Learned estimates of DFT results for possibly hypothetical materials

When O vacancy in TiSnO4 [I41/a] (in the growth that favours it most) is calculated with ML-r2SCAN with HSE06 band edges (remark: further charges may be stable), the formation energy for EF in the middle of the band gap is -0.11 eV.

We ran ML-r2SCAN with HSE06's shift on Si-Al-Zr-O glass (cation ratio Si:Al:Zr = 73:16:11) (remark: a learned potential made the glass; this method failed a lab check) and found that its predicted Eg (Tauc) is 5.94 eV.

We ran ML-r2SCAN on intermetallic Tl3AgPd14Pb2 [C2/m] and found that its predicted E_gap is 0.00 eV.

We ran ML-r2SCAN on intermetallic CaPdCuRe [R3m] and found that its E_f is -0.10 eV/atom.

When Ni2RuInB (nickel ruthenium indium boride) [P4/mmm] is calculated with ML-r2SCAN, the free-carrier plasma frequency is 1.97 eV.

We ran ML-r2SCAN on the (100) surface of AuPdSn3 [I4mm] and found that its surface energy is 0.58 J/m2.

We ran ML-r2SCAN+rVV10 on Tl(0001) bonded to BeO(11−20) (wurtzite structure) (remark: this method failed a lab check) and found that its work of separation is 0.35 J/m2.

When C12H11Cl2NO4 [P-1] is calculated with ML-r2SCAN+rVV10, the effective mass (holes) is 8.9 m0.

We ran ML-r2SCAN+rVV10 with HSE06 band edges on the Pb(100)/tetragonal BaTiO3(100) interface (remark: this method failed a lab check) and found that its n-type barrier height is 0.11 eV.

We ran ML-HSE06 with spin–orbit coupling on the In0.4375Al0.5625As0.75Sb0.25/In0.9375Ga0.0625As0.3125P0.6875 interface grown on GaSb(110) (remark: this method failed a lab check) and found that its CBO (second layer relative to the first layer) is -0.49 eV.

When monolayer SnO supported on Au(110) is calculated with ML-r2SCAN+rVV10, the unrelaxed work of separation W_sep is 1.25 J/m2.

When Pm-3m SrZrO3(110) on Cmc21 K2Se3(100), fit 2 is calculated with ML-r2SCAN+rVV10 with HSE06 band edges, the VBO (film relative to the substrate) is -1.84 eV.

We ran ML-r2SCAN on Y12In6Si6N13 [P3m1] and found that its predicted E_gap is 0.00 eV.

When a RbErO2(0001)/GaAs(110) stack is calculated with ML-r2SCAN+rVV10 with HSE06 band edges (remark: 4f levels left out), the VBO (film relative to the substrate) is 0.51 eV.

When the (110) surface of Os2TiSn [Fm-3m] is calculated with ML-r2SCAN, the surface energy is 2.35 J/m2.

We ran ML-r2SCAN+rVV10 on the (0001) face of PdAuV2S4 (palladium gold vanadium sulfide) [P-3m1] and found that its surface energy is 1.08 J/m2.

We ran ML-r2SCAN on the (021) face of ScAg3B2 (scandium silver boride) [Cmmm] and found that its surface energy is 1.22 J/m2.

We ran ML-r2SCAN+U on MgGe(AlO3)2 [R-3] and found that its E_f is -2.86 eV/atom.

When K2Sc2Ge2Te5S6 [P21] is calculated with ML-r2SCAN+rVV10, the predicted E_gap is 0.83 eV.

When Tl(0001) bonded to Bi2O3(010) (bismite structure) is calculated with ML-r2SCAN+rVV10 with HSE06 band edges, the n-type barrier height is 1.01 eV.

We ran ML-r2SCAN, quasi-harmonic to first order on Hf3MoCu2 [Cmmm] and found that its direction-averaged linear expansion coefficient αL(300 K) computed with the r2SCAN functional is 8.7 ppm/°C.

When the (130) face of Bi3InS6 (bismuth indium sulfide) [Cmc21] is calculated with ML-r2SCAN+rVV10, the surface energy is 0.44 J/m2.

We ran ML-r2SCAN+rVV10 on the (001) surface of La2Mg [Cmcm] and found that its electron work function is 3.24 eV.

We ran an ML model of a dielectric-dependent hybrid with spin–orbit coupling on the β-AlIn0.25Ga0.75O3/β-AlIn0.5Ga0.5O3 interface grown on β-Al0.5Ga1.5O3(001) (remark: this method failed a lab check) and found that its CBO (second layer relative to the first layer) is -0.44 eV.